SnScTiMg in F$\bar{4}$3m, (210) surface plane by ML-r²SCAN => surface energy γ 1.17 J m-2
Al$_7$ScN$_8$ in Cm, vanadium dopant on a Sc site by ML-r2SCAN with HSE06 band edges (remark: further charges may be stable) => donor level (1+/0) above E$_v$ 2.82 eV
vanadium disilicide (VSi$_2$) in Immm, (110) surface plane by an ML model of the study of adsorption in HSE06 (starting from r2SCAN's structures) => E$_{ads}$(H) from HSE06 -0.24 eV
Ru(10$\bar{1}$1)–monolayer WSSe (S side down) interface by ML-r2SCAN+rVV10 with HSE06 band edges (remark: this method failed a lab check) => Schottky barrier height for electrons 0.74 eV
Sn(100) on LaPO$_4$(010) by ML-r2SCAN+rVV10 (remark: this method failed a lab check) => work of separation 0.38 J m-2
BeNaP in P6$_3$/mmc, Be hopping between interstitial positions, ion charge: 2, path: the easiest by ML-r2SCAN on a learned potential's paths => migration energy 0.61 eV
two-layer Sb$_2$TeSe$_2$ by ML-r2SCAN+rVV10 (remark: this method failed a lab check) => work of separation 0.311 J m-2
In$_3$Y$_5$ in P6$_3$/mcm, (11$\bar{2}$2) surface plane by ML-r²SCAN => work function φ 3.41 eV
Zn2TeSe in I-42d, (213) surface by an ML model of the study of adsorption in HSE06 (starting from r2SCAN+rVV10's structures) => E$_{ads}$(O) from HSE06 2.02 eV
PbLiRbO$_3$ in Cmcm, (111) surface plane by ML-r2SCAN+rVV10 => ionization potential (IP) 4.61 eV
Al$_6$AsO$_{12}$ in R$\bar{3}$ by ML-r²SCAN => modulus of rigidity 124 GPa
Mn5Ti3Ge2O20 in P2/c, (111) surface, from the bulk band edges by ML-HSE => ionization potential (IP) 8.34 eV
RbInSe2 in I-42d by ML-r²SCAN => heat of formation -1.08 eV atom⁻¹
PtSrPoO$_6$ in P312 by ML-HSE => predicted energy gap 2.37 eV
Sn$_6$SiSe$_8$ in F$\bar{4}$3m by ML-HSE06 with spin-orbit coupling where it matters, over all directions => average electron effective mass 0.40 m_e
InScTe$_3$ in Cmc2$_1$ by ML-r²SCAN => ion-clamped dielectric constant (r²SCAN) 9.7